These calculated values have been blurred a little, so none is exact.

Density functional theory with approximate HSE06 puts the pairing energy for N_As[0] + Se_As[+] + 2 e⁻ ⇌ (N_As–Se_As)[-] (positive means attraction) for N on As's site next to Se on As's site in zinc-blende GaAs (F-43m) (remark: the host may rearrange around N_As–Se_As(-1)) at -0.03 eV.
Here the segregation energy relative to the bulk for the Ga-for-Si substitution in layer 2 of a-Ti₀.₅₀(Si,Ge)0.50/Si₀.₅Ge₀.₅ interface sample 3 (site 2, NN: 2 Ge + 2 Si) is given by approximate r2SCAN (VASP, relaxed) as -0.4 eV.
With exchange and correlation described by approximate r2SCAN, the formation energy ΔEf per vacancy for diffusion of W-site Nb via W vacancies in wolfram (Im-3m, no. 229, bcc) is about 3.7 eV.
The approximate r2SCAN (VASP, unrelaxed, k points: 2) segregation energy relative to the bulk for As_Si at the a-Ti₀.₆₂(Si,Ge)0.38/Si₀.₅Ge₀.₅ contact (sample 2, plane 2, site 3, neighbors: 1 Ti, 2 Ge, 2 Si) is -0.5 eV.
Based on approximate HSE06, the pairing energy for neutral defects (positive means attraction) for a Ca–Ca defect pair (Ca_Al–Ca_Al) in corundum (aluminium oxide) is estimated at 0.47 eV.
Based on approximate r2SCAN, the upper bound on the 3D migration barrier for Alᵢ diffusion in zirconium(IV) silicate (I4₁/amd, no. 141, zircon-type, 3+ charge state) is estimated at about 1.89 eV.
The approximate r2SCAN functional places the pairing energy for F_O[+] + Y_Zr[-] ⇌ (F_O–Y_Zr)[0] (positive means attraction) for a F–Y defect pair (F_O–Y_Zr) in m-zirconium oxide at 0.33 eV.
Checked the approximate r2SCAN E_seg per defect for the C-substituted (11-24) grain boundary of Ru (small-volume site) and got -0.88 eV.
The approximate r2SCAN (VASP, relaxed) data give the change in n-type Schottky barrier height for a-Ti₀.₅₀Si₀.₅₀/Si contact sample 22 with B at interstitial site 1 of the amorphous film (1-fold coordinated by titanium) as 0.01 eV.
As for the gallium antimonide–In₀.₈₁₂₅Ga₀.₁₈₇₅As₀.₇₅Sb₀.₂₅ heterointerface on GaSb(110), the barrier height for holes going from GaSb to In₀.₈₁₂₅Ga₀.₁₈₇₅As₀.₇₅Sb₀.₂₅ with approximate HSE06 + SOC comes out at about 0.26 eV.
Question: For hexagonal Ti₂GaC (0001)/tetragonal tellurium dioxide (100) (remark: this method failed a lab check: a barrier's change between two metals on one substrate), what is the Schottky barrier Φp in approximate r2SCAN+rVV10 with HSE06 band edges? Answer: 1.03 eV.
The approximate HSE06 + SOC data give the barrier height for electrons going from Cd₀.₇₅Mg₀.₂₅S₀.₅₆₂₅Te₀.₄₃₇₅ to Hg₀.₆₈₇₅Cd₀.₃₁₂₅S₀.₅₆₂₅Se₀.₄₃₇₅ for Cd0.75Mg0.25S0.5625Te0.4375/Hg0.6875Cd0.3125S0.5625Se0.4375 on CdS0.5625Se0.4375(001) as about -1.4 eV.
According to approximate r2SCAN+rVV10 with HSE06 band edges, the barrier height for holes going from ZrSSe to PtTeSe for a PtTeSe/ZrSSe heterobilayer (remark: this method failed a lab check: barrier for holes) equals -0.2 eV.
Method: approximate HSE06; property: metastable E_CBM - E(2-/3-); structure: a Be–F defect pair (Be_Si–Fᵢ) in 4H-carborundum (P6₃mc, no. 186) (remark: Be_Si–F_i can rearrange into a lower defect); value: 0.87 eV.
For the interface between Al₀.₂₅Ga₀.₇₅N and the GaN(0001) substrate, the barrier height for holes going from Al₀.₂₅Ga₀.₇₅N to GaN at the approximate r2SCAN level of theory is about -0.3 eV.
For a system consisting of the In₀.₆₈₇₅Ga₀.₃₁₂₅As₀.₇₅Sb₀.₂₅–gallium antimonide heterointerface on GaSb(001), the approximate HSE06 + SOC barrier height for electrons going from In₀.₆₈₇₅Ga₀.₃₁₂₅As₀.₇₅Sb₀.₂₅ to GaSb is about 0.61 eV.
For reference, the approximate HSE06 metastable E_CBM - E(+/0) for a vacancy–H defect pair (V_Zn–Hᵢ) in zinc-blende ZnS (remark: the host may rearrange around v_Zn–H_i(+1)) is 2.56 eV.
